Machine-learning estimates, not calculations

| Compound | Space group | Case | Method | Remark | Result |
|---|---|---|---|---|---|
| beta-Ga2O3 | C2/m | P on Ga's site next to Si on Ga's site | surrogate HSE | shallow levels aren't counted | E_CBM - E(+3/+1) 0.83 eV |
| MgO | Fm-3m | S on O's site next to interstitial Li | surrogate HSE | shallow levels aren't counted | E(+3/+1) - E_VBM 0.26 eV |
| ZrHfO₄ | Pc | N-C pair (Nᵢ–C_Zr), an ordered alloy | ML-predicted HSE | shallow levels aren't counted | E_CBM - E(−1/−3) 1.09 eV |
| wurtzite BeO | P63mc | Y on Be's site next to interstitial Cu | ML-HSE | - | complex binding energy (> 0 is attractive) for (Y_Be–Cuᵢ)[−2] formed from Y_Be[−1] + Cuᵢ[−1] 1.56 eV |
| 2H-WS₂ | P6₃/mmc | Fe-Nb pair (Feᵢ–Nb_W) | ML-estimated HSE | - | complex binding energy (> 0 is attractive) for (Nb_W–Feᵢ)[0] formed from Nb_W[−1] + Feᵢ[+1] 0.61 eV |
| CuAu-I ordered InGaAs2 | P-4m2 | Cd on Ga's site next to Sb on In's site, an ordered alloy | estimated HSE | - | complex binding energy (> 0 is attractive) for (Cd_Ga–Sb_In)[+1] formed from Cd_Ga[−1] + Sb_In[+2] 0.52 eV |
| hexagonal BN | - | migration of the Ba interstitial, 2+ charge state | surrogate r²SCAN | - | migration barrier 0.49 eV |
| monoclinic HfO₂ | - | Nb-Nb pair (NbHf–NbHf) | ML-HSE | shallow levels aren't counted | E(0/−1) - E_VBM 4.45 eV |
| zinc blende ZnS | F4̄3m | complex formed by vanadium at an interstitial site and C at an interstitial site | ML-HSE | - | complex binding energy (> 0 is attractive) for (Cᵢ–vanadiumᵢ)[+1] formed from Cᵢ[0] + vanadiumᵢ[+1] 1.42 eV |
| tetragonal TiSrO₃ | I4/mcm | vacancy-Hf pair (VO–HfSr) | ML-predicted HSE | - | complex binding energy (> 0 is attractive) for EF at the CBM 0.1 eV |
| α-quartz SiO2 | P3221 | P on Si's site next to interstitial Cu | estimated HSE | - | complex binding energy (> 0 is attractive) for neutral pair from neutral constituents 3.88 eV |
| rutile (TiO₂) | - | P-Ca pair (PTi–CaTi) | ML-predicted HSE | - | complex binding energy (> 0 is attractive) for (Ca_Ti–P_Ti)[−1] formed from Ca_Ti[−2] + P_Ti[+1] 0.41 eV |
| wurtzite ZnO | P63mc | As on Zn's site next to Cu on Zn's site | estimated HSE | - | complex binding energy (> 0 is attractive) for neutral pair from neutral constituents 0.59 eV |
| Cu2O | Pn-3m | Mg on Cu's site next to Sr on Cu's site | ML-HSE | - | complex binding energy (> 0 is attractive) for EF at midgap -0.09 eV |
| 4H-SiC | P6₃mc | C-Se pair (Cᵢ–Se_Si) | surrogate HSE | - | complex binding energy (> 0 is attractive) for (Se_Si–Cᵢ)[+3] formed from Se_Si[+2] + Cᵢ[+1] -1.25 eV |
| LaAlO3 | R-3c | Au migration by the interstitial mechanism, rhombohedral, charge +2 | ML-predicted r²SCAN | - | migration barrier 1.85 eV |
| InGaZnO4 | P2/m | Be on Ga's site next to Ga on Zn's site, an ordered alloy | ML-predicted HSE | - | complex binding energy (> 0 is attractive) for (Be_Ga–Ga_Zn)[+1] formed from Be_Ga[0] + Ga_Zn[+1] 0.09 eV |
| Ge | - | Na-Cr pair (Naᵢ–Crᵢ) | ML-estimated HSE | - | complex binding energy (> 0 is attractive) for (Crᵢ–Naᵢ)[+2] formed from Crᵢ[+1] + Naᵢ[+1] 0 eV |
| AlAs | - | K-Si pair (Kᵢ–Si_Al) | ML-estimated HSE | - | complex binding energy (> 0 is attractive) for (Si_Al–Kᵢ)[+2] formed from Si_Al[+1] + Kᵢ[+1] -0.34 eV |
| c-In₂O₃ | - | Ni-Ga pair (NiIn–GaIn) | ML-HSE | shallow levels aren't counted | E(0/−1) - E_VBM 1.3 eV |
| monoclinic ZrO₂ | P2₁/c | Fe-N pair (Feᵢ–N_O) | surrogate HSE | shallow levels aren't counted | E(+5/+2) - E_VBM 1.14 eV |
| alpha-CaF₂ | - | O-Mg pair (OF–MgCa) | estimated HSE | shallow levels aren't counted | E_CBM - E(+2/+1) 8.47 eV |
| wurtzite AlN | P63mc | B on Al's site next to Mn on Al's site | surrogate HSE | shallow levels aren't counted | E(+1/0) - E_VBM 1.39 eV |
| orthorhombic YF₃ | - | migration of the Cu interstitial, 2+ charge state | surrogate r²SCAN | - | migration barrier 1.57 eV |
| Si₂N₂O | Cmc2₁ | vacancy-O pair (VSi–OSi) | ML-estimated HSE | - | complex binding energy (> 0 is attractive) for EF at midgap 2.01 eV |
| β-Si3N4 | P63/m | B on Si's site next to Ta on Si's site | ML-predicted HSE | - | complex binding energy (> 0 is attractive) for EF at midgap 0.9 eV |
| Si | - | migration of the Cl interstitial, 1- charge state | estimated HSE | - | migration barrier 1.24 eV |
| InP | - | migration of the Ag interstitial, 2+ charge state | surrogate r²SCAN | - | migration barrier 0.63 eV |
| bixbyite Sc₂O₃ | - | migration of the La interstitial, 3+ charge state | ML-predicted HSE | - | migration barrier 2.22 eV |
| bixbyite Y₂O₃ | - | As-Al pair (AsY–AlY) | estimated HSE | shallow levels aren't counted | E(−2/−3) - E_VBM 5.33 eV |
| ZnSe | - | migration of the Mn interstitial, 3+ charge state | surrogate r²SCAN | - | migration barrier 0.9 eV |
| alpha-Al₂O₃ | - | Te-Ge pair (TeO–GeAl) | surrogate HSE | shallow levels aren't counted | E(+4/+3) - E_VBM 0.26 eV |